According to ML-r2SCAN+rVV10, the (100) surface of ScInS3 in Cmc21 has a valence band maximum below the vacuum level of 6.57 eV. At the ML-r²SCAN level, a (100)-oriented Fr$_{4}$Rb$_{2}$Ti$_{2}$O$_{7}$ surface in #34 shows a valence band maximum below the vacuum level of 3.21 eV. According to ML-r2SCAN+U+rVV10, a (40$\bar{1}$)-oriented NaCrP$_{2}$O$_{7}$ surface in #5 has a valence band maximum below the vacuum level of 6.53 eV. At the ML-r²SCAN level, a (111)-oriented MgAl$_{2}$GeN$_{4}$ surface in #83 shows a valence band maximum below the vacuum level of 4.83 eV. According to ML-r2SCAN+rVV10, a (111)-oriented Bi$_{3}$SbS$_{6}$ surface in #6 has a valence band maximum below the vacuum level of 5.55 eV. At the ML-r2SCAN+rVV10 level, a (01$\bar{1}$2)-oriented CsBiO$_{2}$ surface in #167 shows a valence band maximum below the vacuum level of 3.90 eV. At the ML-r²SCAN level, a (201)-oriented BaCu$_{2}$Ge$_{2}$O$_{7}$ surface in #62 shows a valence band maximum below the vacuum level of 5.73 eV. At the ML-r²SCAN level, the (310) surface of RbNdW2O8 in C2/c (remark: 4f levels left out) shows a valence band maximum below the vacuum level of 6.91 eV. At the ML-r2SCAN+U level, the (110) surface of Ca2CuO2Br2 in I4/mmm shows a valence band maximum below the vacuum level of 5.78 eV. According to ML-r2SCAN+rVV10, a (001)-oriented MgCd$_{3}$S$_{4}$ surface in #121 has a valence band maximum below the vacuum level of 6.10 eV. At the ML-r²SCAN level, a (100)-oriented Rb$_{2}$PdH$_{4}$ surface in #136 shows a valence band maximum below the vacuum level of 4.61 eV. At the ML-r2SCAN+rVV10 level, a (101)-oriented K$_{2}$Ba$_{2}$Nb$_{2}$Al$_{2}$O$_{11}$ surface in #16 shows a valence band maximum below the vacuum level of 4.86 eV. At the ML-r²SCAN level, the (011) surface of LiTa3O8 in Ibam shows a valence band maximum below the vacuum level of 7.90 eV. According to ML-r2SCAN+rVV10, the (110) surface of Na2LuBiTe4 in Imma has a valence band maximum below the vacuum level of 5.03 eV. According to ML-r2SCAN+rVV10, a (1$\bar{1}$0)-oriented Ta$_{6}$Y$_{2}$HfSn$_{2}$Te$_{13}$ surface in #2 has a valence band maximum below the vacuum level of 4.38 eV. According to ML-r2SCAN+rVV10, a (001)-oriented InPS$_{4}$ surface in #12 has a valence band maximum below the vacuum level of 6.55 eV. According to ML-r2SCAN+rVV10, a (310)-oriented Ca$_{4}$GdAsSe$_{4}$ surface in #87 has a valence band maximum below the vacuum level of 4.14 eV. According to ML-r2SCAN+rVV10, a (0001)-oriented LuInS$_{2}$ surface in #166 has a valence band maximum below the vacuum level of 4.72 eV. According to ML-r²SCAN, the (11-1) surface of AgTlGdF5 in P21/c has a valence band maximum below the vacuum level of 6.04 eV. According to ML-r²SCAN, a (001)-oriented Sr$_{4}$Al$_{6}$MoO$_{16}$ surface in #119 has a valence band maximum below the vacuum level of 4.86 eV. At the ML-r²SCAN level, the (11-20) surface of CaZn7O8 in P3m1 shows a valence band maximum below the vacuum level of 5.51 eV. At the ML-r²SCAN level, a (010)-oriented V$_{2}$GeO$_{5}$ surface in #2 shows a valence band maximum below the vacuum level of 5.00 eV. At the ML-r2SCAN+rVV10 level, a (010)-oriented Tl$_{3}$Ga$_{2}$O$_{5}$(OH)$_{5}$ surface in #62 shows a valence band maximum below the vacuum level of 6.49 eV. At the ML-r2SCAN+rVV10 level, a (10$\bar{1}$4)-oriented CsYSe$_{2}$ surface in #166 shows a valence band maximum below the vacuum level of 4.50 eV. According to ML-r²SCAN, a (0001)-oriented CsCu$_{3}$Zr$_{2}$O$_{6}$ surface in #193 has a valence band maximum below the vacuum level of 2.12 eV. At the ML-r²SCAN level, a (001)-oriented RbCrO$_{3}$Cl surface in #14 shows a valence band maximum below the vacuum level of 7.84 eV. At the ML-r2SCAN+rVV10 level, a (001)-oriented Ca$_{2}$SrO$_{3}$ surface in #139 shows a valence band maximum below the vacuum level of 3.94 eV. According to ML-r2SCAN+rVV10, a (100)-oriented Cs$_{2}$NaLaCl$_{6}$ surface in #225 has a valence band maximum below the vacuum level of 6.74 eV. At the ML-r²SCAN level, the (0001) surface of Sr3AlN3 in P63/m shows a valence band maximum below the vacuum level of 3.46 eV. According to ML-r²SCAN, the (10-12) surface of Al2TeSe in P-6m2 has a valence band maximum below the vacuum level of 5.25 eV. At the ML-r²SCAN level, a (010)-oriented Fr$_{7}$Be$_{3}$H$_{13}$ surface in #7 shows a valence band maximum below the vacuum level of 3.99 eV. According to ML-r²SCAN, a (10$\bar{1}$1)-oriented Ga$_{2}$O$_{3}$ surface in #167 has a valence band maximum below the vacuum level of 7.56 eV.